SrBiVO5 [P1], V and Sr on each other's sites, charge: 0 | ML-r2SCAN meta-GGA | energy to exchange two nearby atoms: 4.67 eV
ordered InSb₀.₂₅As₀.₇₅ [#215], paired As-on-Sb and Sb-on-As antisites, charge: 0 | ML-r2SCAN+rVV10 | energy to exchange two nearby atoms: -0.18 eV
BHf₂O₈P [#82], paired P-on-Hf and Hf-on-P antisites, charge: 0 | ML-r2SCAN meta-GGA | energy to exchange two nearby atoms: 5.60 eV
Fe₂Mg₂O₁₂P₂W [#13], paired W-on-Mg and Mg-on-W antisites, charge: 0 | ML-r2SCAN meta-GGA | energy to exchange two nearby atoms: 2.62 eV
Ag₄La₃Mn₄ [#71], paired Mn-on-Ag and Ag-on-Mn antisites, charge: 0 | ML-r2SCAN meta-GGA | energy to exchange two nearby atoms: 0.10 eV
strontium cyanamide [#166], paired C-on-N and N-on-C antisites, charge: 0 | ML-r2SCAN meta-GGA | energy to exchange two nearby atoms: 3.05 eV
CdP₆Si₄₂Zn₆ [#162], paired Si-on-Cd and Cd-on-Si antisites, charge: 0 | ML-r2SCAN+rVV10 | energy to exchange two nearby atoms: 1.51 eV
NdO₁₂Y₇ [#24], paired Nd-on-Y and Y-on-Nd antisites, charge: 0 | ML-r2SCAN meta-GGA | energy to exchange two nearby atoms: -0.11 eV